Surrogate-model predictions

When a Mo_Hf substitution next to interstitial H in monoclinic HfO2 (P21/c) is calculated with surrogate HSE06, the binding energy (positive if they attract) (Mo_Hf(0) + H_i(+1) → Mo_Hf–H_i(+1)) is 0.05 eV. When a complex of Ti at a Ga site and a Zn atom occupying a Ga site in zinc-blende GaAs (F-43m) is calculated with ML-HSE06, the binding energy of the complex formed via Ti_Ga(0) + Zn_Ga(-1) → Ti_Ga–Zn_Ga(-1) is 0.04 eV. When a Cr atom at an interstitial site next to interstitial O in 4H-SiC (P63mc) is calculated with ML-HSE06, the binding energy of the pair in charge state +1 is 1.22 eV. When a complex of In substituting for Zr and P replacing an O atom in monoclinic ZrO2 (P21/c) is calculated with ML-HSE06, the complex binding energy for total charge +2 is 1.44 eV. When O on Si's site next to interstitial vanadium (V, which isn't a vacancy) in diamond cubic Si (Fd-3m) is calculated with surrogate HSE06, the binding energy (positive if bound) for neutral defects is 2.24 eV. When a single B atom replacing In with a single Ga interstitial as its nearest neighbour in InGaZnO4 (P2/m) (an ordered alloy) is calculated with ML-HSE06, the binding energy, neutral complex from neutral partners is 2.71 eV. When a nearest-neighbor pair of a F atom at an interstitial site and Sn replacing a Ga atom in wurtzite GaN (P63mc) is calculated with surrogate HSE06, the binding energy of the 0 complex is 0.62 eV.